Estimated by a model fitted to DFT

P63/m Nb3S4(10-10) on Fm-3m SrF2(111) by surrogate r²SCAN+rVV10 (remark: this method failed a lab check: work of separation) => work of separation 0.83 J/m²